ML estimates for materials that may not exist (not calculations)

## P-1 Fe3Al2Si3(001) on P-3m1 Ge2As2Te5(0001)
ML-r²SCAN+rVV10 with HSE06 band edges results
valence band offset E_v(Fe3Al2Si3) − E_v(Ge2As2Te5): 0.1 eV

## HfMg2O4 (space group C2/m, monoclinic), Nb(Hf) center
ML-r²SCAN with HSE06 band edges results
remark: further charges may be stable
(0/-) acceptor level above the valence band: 4.9 eV